Estimated by a model fitted to DFT

Compound, Method, Remark, Work of separation [J m-2]
Rb₂TeCl₆ (100) [Fm-3m] on Ba₂ZnBi₂ (010) [Ibam], surrogate r²SCAN+rVV10, -, 0.31
I41md NbAs(001) on P63/mmc Ti2InN(0001), surrogate r²SCAN+rVV10, -, 4.36
Pm-3m YbHg(111) on Pm-3m YZn(111), surrogate r²SCAN+rVV10, -, 2.64
Ta₂C (0001) [P-3m1] on Mg₄Nb₂O₉ (0001) [P-3c1], surrogate r²SCAN+rVV10, this method failed a lab check: work of separation, 3.06
PtSn (10-10) [P6₃/mmc] on ZrTe₃ (001) [P2₁/m], surrogate r²SCAN+rVV10, -, 0.63
R-3m RbLuO2(10-14) on P41212 TeO2(110), surrogate r²SCAN+rVV10, -, 1.31
Pt₂B (0001) [P6₃/mmc] on ScPt₃ (111) [Pm-3m], surrogate r²SCAN+rVV10, -, 3.74
N-terminated TaN (0001) (tungsten carbide type) with a La (111) overlayer, surrogate r²SCAN+rVV10, "this method has passed no lab check, and failed one on pairs that react", 5.23
RbLaO₂ (0001) [R-3m] on AgCu₂PS₄ (010) [Pmn2₁], surrogate r²SCAN+rVV10, -, 0.3
Gd₂BiO₂ (101) [I4/mmm] on MoP (10-11) [P-6m2], surrogate r²SCAN+rVV10, -, 1.89
BaAu₂P₄ (001) [Fddd] on Ga₂AsP (112) [P-4m2] [zincblende (110)], surrogate r²SCAN+rVV10, -, 1.06
WSi₂ (110) [I4/mmm] on BaMoO₃ (100) [Pm-3m], surrogate r²SCAN+rVV10, -, 2.33
ScGe (001) [Cmcm] on VB₂ (10-11) [P6/mmm], surrogate r²SCAN+rVV10, -, 2.44
Pd₂₀Te₇ (11-20) [R-3] on Bi (0001) [R-3m], surrogate r²SCAN+rVV10, -, 1.08
Pnma GaO2H(100) on I-42d AgInSe2(110), surrogate r²SCAN+rVV10, -, 0.49
YGe₃ (001) [Cmcm] on TiB₂ (0001) [P6/mmm], surrogate r²SCAN+rVV10, -, 3.81
TaAs (001) [I4₁md] on PrMg₂ (110) [Fd-3m], surrogate r²SCAN+rVV10, -, 2.9
Hf₂Si (001) [I4/mcm] on NbN (10-10) [P-6m2], surrogate r²SCAN+rVV10, -, 4.39
GeSe (001) [Pnma] on BaO (100) [Fm-3m], surrogate r²SCAN+rVV10, -, 0.38
MnPd (001) [P4/mmm] on IrSi (011) [Pnma], surrogate r²SCAN+rVV10, -, 3.48
SmRh (110) [Pm-3m] on TmAu (110) [Pm-3m], surrogate r²SCAN+rVV10, -, 2.81
Ti₅Te₄ (100) [I4/m] on GaPO₄ (10-10) [P3₁21], surrogate r²SCAN+rVV10, this method failed a lab check: work of separation, 0.64
HfSi₂ (021) [Cmcm] on CaCd₂Sb₂ (0001) [P-3m1], surrogate r²SCAN+rVV10, this method failed a lab check: work of separation, 0.98
P63mc MoN(10-10) on Pm-3m CoAl(110), surrogate r²SCAN+rVV10, -, 3.5
BaO (100) [Fm-3m] on Sc₂Si₂O₇ (110) [C2/m], surrogate r²SCAN+rVV10, -, 0.98
Pm-3m LiTl(111) on I41md NbP(001), surrogate r²SCAN+rVV10, -, 2.41
Pd₂B (101) [Pnnm] on SnSe₂ (0001) [P-3m1], surrogate r²SCAN+rVV10, this method failed a lab check: work of separation, 0.87
HfB₂ (11-20) [P6/mmm] on YGe₃ (010) [Cmcm], surrogate r²SCAN+rVV10, -, 3.16
NbTe₂ (10-1) [C2/m] on ZrSiSe (001) [P4/nmm], surrogate r²SCAN+rVV10, -, 0.28
W (111) [Im-3m] on TiAl₃ (101) [I4/mmm], surrogate r²SCAN+rVV10, -, 4.62
YPt₂ (111) [Fd-3m] on Pt₃Te₄ (0001) [R-3m], surrogate r²SCAN+rVV10, -, 1.77
ThRh₃ (110) [Pm-3m] on Mg₂GeO₄ (111) [Fd-3m], surrogate r²SCAN+rVV10, this method failed a lab check: work of separation, 2.3